crystal & symmetry & method & IR intensity summed over all modes [km/mol] \\
\hline
GdLiTe2 & R-3m & ML-r2SCAN and PBEsol & 1430 \\
Sc5Ac11O24 & C2 & ML-DFT-r2SCAN & 38422 \\
Mg3TeO6 (magnesium orthotellurate) & R3 & ML-DFT-r2SCAN & 6150 \\
Ca2Si3O8 & P21/c & ML-DFT-r2SCAN & 9075 \\